Task: estimate the ML-DFT-r2SCAN result for Y₆ZrTaGa₅O₂₁ (#150).
Answer: conduction-band Fröhlich electron–phonon coupling constant 3.9

Q: What does ML-DFT-r2SCAN give for SrC₂B₂O₈ (#62)?
A: The conduction-band Fröhlich electron–phonon coupling constant is 4.9.

Task: estimate the ML-DFT-r2SCAN result for LiScGeO4 (Pnma).
Answer: conduction-band Fröhlich electron–phonon coupling constant 2.28

Q: What does ML-DFT-r2SCAN give for KMnCl3 (Pm-3m)?
A: The conduction-band Fröhlich electron–phonon coupling constant is 5.6.

Task: estimate the ML-DFT-r2SCAN result for CaSb₂HfO₆ (#146).
Answer: conduction-band Fröhlich electron–phonon coupling constant 2.65

Task: estimate the ML-r²SCAN+rVV10 and r²SCAN result for C16H16S2 (P21/c).
Answer: conduction-band Fröhlich electron–phonon coupling constant 1.50

Q: What does ML-DFT-r2SCAN give for AlIn2CoB4O12 (R-3)?
A: The conduction-band Fröhlich electron–phonon coupling constant is 5.7.

Task: estimate the ML-DFT-r2SCAN result for Hg3SiF7 (I4mm).
Answer: conduction-band Fröhlich electron–phonon coupling constant 4.8

Q: What does ML-r²SCAN+rVV10 and r²SCAN give for CuAuSi2Te4 (I-4)?
A: The conduction-band Fröhlich electron–phonon coupling constant is 0.085.

Q: What does ML-r²SCAN+rVV10 and r²SCAN give for TeGe₂As₂ (#5)?
A: The conduction-band Fröhlich electron–phonon coupling constant is 0.061.

Task: estimate the ML-DFT-r2SCAN result for LiMgF3 (Pm-3m).
Answer: conduction-band Fröhlich electron–phonon coupling constant 5.0

Q: What does ML-r²SCAN+rVV10 and r²SCAN give for Ga₄GeP₂Se (#121)?
A: The conduction-band Fröhlich electron–phonon coupling constant is 0.149.